Calculated results with some random noise added

approximate HSE06 predicts that an interstitial C atom and the C-on-Si substitution side by side in diamond cubic Si (space group Fd-3m) has a binding energy for E_F pinned at mid-gap of 1.36 eV.